Machine-learning estimates, not calculations

ordered Hf$_{0.5}$Zr$_{0.5}$O$_{2}$ (space group Pc), Cd$_\text{Hf}$–Cr$_\text{i}$, an ordered alloy by ML-estimated HSE => pairing energy (Cd$_\text{Hf}$[2-] + Cr$_\text{i}$[2+] -> (Cd$_\text{Hf}$–Cr$_\text{i}$)[0], isolated defects minus complex) 1.43 eV
GaN (gallium(III) nitride), Zr$_\text{Ga}$–Be$_\text{i}$ by ML-HSE => pairing energy (neutral pair from neutral constituents, isolated defects minus complex) -0.08 eV
Ge (germanium), Li$_\text{i}$–O$_\text{i}$ by ML-predicted HSE => pairing energy (Li$_\text{i}$[1+] + O$_\text{i}$[0] -> (Li$_\text{i}$–O$_\text{i}$)[1+], isolated defects minus complex) 0.38 eV
InGaZnO4 (space group P2/m), Ga on Zn's site next to Ta on In's site, an ordered alloy by ML-predicted HSE => pairing energy (Fermi energy at the conduction band edge, isolated defects minus complex) -0.55 eV
Si (elemental silicon), C$_\text{i}$–Mn$_\text{i}$ by ML-estimated HSE => pairing energy (neutral pair from neutral constituents, isolated defects minus complex) 2.25 eV
4H-carborundum, Si$_\text{C}$–Cl$_\text{i}$ by ML-predicted HSE => pairing energy (Si$_\text{C}$[1+] + Cl$_\text{i}$[1+] -> (Si$_\text{C}$–Cl$_\text{i}$)[2+], isolated defects minus complex) 0.7 eV
monoclinic zirconium oxide (space group P2$_{1}$/c), F$_\text{O}$–P$_\text{Zr}$ by ML-predicted HSE => pairing energy (F$_\text{O}$[1+] + P$_\text{Zr}$[3-] -> (F$_\text{O}$–P$_\text{Zr}$)[2-], isolated defects minus complex) 1 eV
low quartz (silicon dioxide), Ca$_\text{Si}$–F$_\text{i}$ by surrogate HSE => pairing energy (neutral pair from neutral constituents, isolated defects minus complex) 1.97 eV
monoclinic HfO2 (space group P21/c), As on O's site next to Nb on Hf's site by surrogate HSE => pairing energy (neutral pair from neutral constituents, isolated defects minus complex) 2.31 eV
GaAs (gallium(III) arsenide), Ag$_\text{Ga}$–S$_\text{As}$ by ML-HSE => pairing energy (neutral pair from neutral constituents, isolated defects minus complex) 1.91 eV
AlN (aluminium nitride), In$_\text{Al}$–Zn$_\text{Al}$ by ML-predicted HSE => pairing energy (In$_\text{Al}$[0] + Zn$_\text{Al}$[1-] -> (In$_\text{Al}$–Zn$_\text{Al}$)[1-], isolated defects minus complex) -0.02 eV
β-Ga2O3 (space group C2/m), Hf on Ga's site next to interstitial Cu by ML-predicted HSE => pairing energy (Hf$_\text{Ga}$[1+] + Cu$_\text{i}$[1+] -> (Hf$_\text{Ga}$–Cu$_\text{i}$)[2+], isolated defects minus complex) -0.28 eV